Estimates, from a fitted model

For each compound: ML-estimated bulk modulus K [GPa]; ML-estimated melting point [kelvins]; ML-estimated formation enthalpy per atom [eV/at.]; ML-estimated Young modulus [gigapascals]
intermetallic Gd5Bi3, 57, 1931, -0.9, 73
Si2.25C0.75N4, 125, 1519, -0.8, 151
KSe, 18.3, 876, -1.1, 22.5
BeB4H14, 9.2, 264, -0.05, 14.9
Na0.18Ca0.82Mg0.46Ti0.54Si2O6, 122, 1630, -3.2, 168
Dy2Ba0.7Sr0.3Al2O7, 170, 2043, -3.7, 244
cubic intermetallic ZrTa2 (Fd-3m, No. 227), 148, 2398, -0.05, 91
MoO, 228, 1887, -1.4, 254
(H3O)Cr(H5O2)F5·2H2O, 21.4, 455, -1.5, 33.2
iron copper selenide Fe0.9797Cu0.0303Se, 32.5, 1225, -0.35, 49.6
Au2O, 79, 1071, -0.01, 17.8
Na0.97Ca0.032Mg0.03Al0.968Si2O6, 136, 1656, -3.2, 204
barium iron oxide Ba4Fe6O13, 82, 1844, -2.3, 88
Na9GdFe6Sb4O21, 114, 1462, -1.9, 134
BiMgO2, 108, 1550, -2.0, 129
PbYO(BO3), 84, 1527, -2.7, 104
orthorhombic zinc oxide ZnO6 (Fddd, No. 70), 27.1, 490, -0.29, 42.4
CsNa3Se2, 21.8, 1134, -1.3, 29.4
KNi0.35Al0.15Co0.5O1.2N0.8, 46.3, 1062, -1.1, 51
SrAlO2Br, 64, 1563, -3.1, 86
cobalt telluride Co2Te3, 69, 1148, -0.20, 92
thallic sulfide (Tl2S3), 23.9, 663, -0.24, 26.1
silver selenide AgSe2, 56, 802, -0.08, 42.8
intermetallic KTi10, 75, 1622, 0.01, 96
strontium calcium titanium oxide Sr0.92Ca0.08TiO3, 170, 2207, -3.5, 265
potassium phosphide KP3, 14.5, 770, -0.31, 22.3
Nb4InS8, 77, 1612, -1.2, 99
Hf2Mo, 130, 2137, -0.13, 121
CuSe3Ni2, 88, 1094, -0.32, 74
Y0.992La0.008V0.994P0.006O4, 133, 2072, -3.2, 137
K4Si24, 83, 1206, -0.08, 128
potassium gallium hydride K3GaH6, 15.4, 690, -0.27, 25.8